Surrogate-model predictions

* BeO (P63mc), mobile interstitial Ga with charge +1, wurtzite: ML-predicted r2SCAN kinetic barrier to long-range diffusion 0.87 eV
* CdTe (F-43m), phosphorus migration by the interstitial mechanism, zinc-blende, charge +5: ML-estimated r2SCAN kinetic barrier to long-range diffusion 1.6 eV
* WSe2 (P63/mmc), Cu in interstitial configuration, q = +2, bulk 2H: ML-estimated r2SCAN energy barrier for diffusion (excluding formation) 0.71 eV
* InP (F-43m), K migration by the interstitial mechanism, zinc-blende, charge +1: ML-predicted r2SCAN activation energy for migration 1.16 eV
* BAs, mobile interstitial Hf in charge state 0, zinc-blende: surrogate HSE06 migration barrier 2.66 eV
* Ga2O3 (C2/m), Nb migration by the interstitial mechanism, β-phase, charge +3: surrogate HSE06 activation energy for migration 1.32 eV
* Cu2O, diffusing S interstitials with charge -2, cuprite: surrogate HSE06 energy barrier for diffusion (excluding formation) 0.42 eV
* ZnTe (F-43m), W migration by the vacancy mechanism, zinc-blende, on Zn's site, paired with a vacancy of Zn, charge -1: surrogate r2SCAN migration barrier 1.74 eV
* ZrO2, 0 state of S(O) diffusing via V(O), tetragonal: estimated r2SCAN migration barrier 2.35 eV
* hcp Co, N on interstitial sites: ML-estimated r2SCAN migration barrier 1.12 eV
* SiC, P interstitial carrying total charge 0, 4H: ML-estimated r2SCAN migration barrier 1.61 eV
* ZrSiO4, Pd_int, q = 0, zircon-type: ML-predicted HSE06 diffusion barrier 0.11 eV
* litharge-type SnO, +4 state of the interstitial Hf atom: ML-predicted r2SCAN migration barrier 1.35 eV
* Sc2O3, Fe_i [+3], bixbyite: estimated r2SCAN rate-limiting migration barrier 1.53 eV
* HfO2, interstitial As atoms in the +5 charge state, monoclinic: surrogate HSE06 rate-limiting migration barrier 2.95 eV
* Ge, interstitial Hf atoms carrying total charge +2, diamond-cubic: ML-predicted HSE06 migration barrier 1.61 eV